Compound; Symmetry; System; Theory; Remark; Result
PtTa2O6; Pnma; temperature: 300; ML-r2SCAN; -; average lattice thermal conductivity κ_L at 300 K without isotope scattering (Boltzmann transport equation, r2SCAN) 8.0 W m-1 K-1
Mg₃PAs; Pm3̄m; (1 1 1) face; ML-r2SCAN; -; ionisation energy 4.31 eV
Ca₂YSnN; P4/mmm; -; ML-r2SCAN; without LO-TO splitting; highest phonon wavenumber at q = 0 (without LO–TO splitting) 378 cm-1
Sc₄FeMnGa₂; R3̄m; -; ML-r2SCAN; -; G 43.3 GPa
β-Al0.25In0.25Ga1.5O3/β-Al1.25Ga0.75O3 on β-AlIn0.25Ga0.75O3(−201); -; -; an ML model of a dielectric-dependent hybrid + SOC; this method failed a lab check; valence-band offset (β-Al₀.₂₅In₀.₂₅Ga₁.₅O₃ minus β-Al₁.₂₅Ga₀.₇₅O₃) 0.43 eV
SrZnSnSe₄; Ama2; -; ML-r2SCAN; -; estimated band gap 2.07 eV
CaH₁₂C₆N₂O₈; Fdd2; -; ML-r²SCAN+rVV10; -; valence-band hole effective mass 8.4 m0
β-AlLuO₃/β-Al₁.₂₅In₀.₂₅Ga₀.₅O₃, coherently strained to (010)-oriented β-Ga₂O₃; -; -; an ML model of a dielectric-dependent hybrid + SOC; this method failed a lab check; valence-band offset (β-AlLuO₃ minus β-Al₁.₂₅In₀.₂₅Ga₀.₅O₃) 0.44 eV
P6₃/mmc GaS(0001) on top of P6₃/mmc MoS₂(0001); -; -; ML-r²SCAN+rVV10 with HSE06 band edges; -; valence-band offset (GaS minus MoS₂) -0.40 eV
Fm-3m Co2MnSi(111) on P63/mmc BN(0001); -; -; ML-r²SCAN+rVV10 with HSE06 band edges; this method failed a lab check; φ_Bn 1.84 eV
amorphous W₇₇Sc₉B₁₄; -; -; ML-r2SCAN; a learned potential made the glass; material density 15.68 g cm⁻³
In₂V₂O₇; Cm; -; ML-r²SCAN+U; -; valence-band hole effective mass 3.3 m0